Estimated by a model fitted to DFT

Crystal	Symmetry	Case	Method	Remark	Result
c-Si	-	C_i-Ni_i complex	ML-HSE06	shallow levels aren't counted	energy of the 0/-1 transition above the valence band top 0.98 eV
monoclinic ZrO2	P21/c	Cl on O's site next to interstitial Li	surrogate HSE06	shallow levels aren't counted	thermodynamic charge transition level (+1/0) from the valence band 4.82 eV